Crystal; Symmetry; Functional; B0 [GPa]
monoclinic Mn6OF11; C2; ML-r2SCAN+U; 101
orthorhombic ScSb3As6Au8; Pmm2; ML-r2SCAN; 85
monoclinic Ga5In2Hg4; P2/m; ML-r2SCAN; 45.4
Y2Mn9CuSb6; P4mm; ML-r2SCAN; 63
rhombohedral Sc5Y3S8; R-3m; ML-r2SCAN+rVV10; 109
NiPtCu; P4/nmm; ML-r2SCAN; 212
monoclinic LiSi3Re2; Cm; ML-r2SCAN; 190
Mg6SmGa3; P21/m; ML-r2SCAN; 50.4
orthorhombic GaMnSi; P2_12_12; ML-r2SCAN; 119
Sr3CaMg8; R3m; ML-r2SCAN; 28.3
trigonal Ca3P2S8; P-3m1; ML-r2SCAN+rVV10; 38.5
tetragonal Au2La2Zr; I4/mmm; ML-r2SCAN; 73
orthorhombic ReUO6; Cmmm; ML-r2SCAN+rVV10; 148
Sr5Mg10In11Pd4; P4/m; ML-r2SCAN+rVV10; 49.9
monoclinic Fe5ScN6; C2; ML-r2SCAN; 158
SrSnN; P4/nmm; ML-r2SCAN; 64
Ti3Mn4Se7S3; P63mc; ML-r2SCAN+rVV10; 64
monoclinic Co2Mn3Ge5; C2; ML-r2SCAN; 104
triclinic MoAg4Fe2ZrP12; P1; ML-r2SCAN; 124
orthorhombic CoFeAs2; Pmn2_1; ML-r2SCAN+rVV10; 134
rhombohedral Co4CsP2; R-3m; ML-r2SCAN; 75
triclinic MnCoAcSr2O7; P-1; ML-r2SCAN+U; 152
orthorhombic Be4NaN3; Cmcm; ML-r2SCAN; 148
hexagonal Ru3Re2V3Ta4; P-6m2; ML-PBEsol; 275
triclinic PtBi2Ba5O8; P-1; ML-r2SCAN; 61
tetragonal MgRuSnBa2O3; P4/nmm; ML-r2SCAN; 89
monoclinic VSnO4; P2_1/c; ML-r2SCAN; 227
monoclinic Cu2GeTeS2; P2/m; ML-r2SCAN; 60
orthorhombic OsNbSb; Pmmm; ML-r2SCAN; 195
cubic Mn3Ge; Pm-3m; ML-r2SCAN; 87
monoclinic Al2Mg5Si2N8; P2/m; ML-r2SCAN; 162
tetragonal LiSiP; P4/nmm; ML-r2SCAN; 53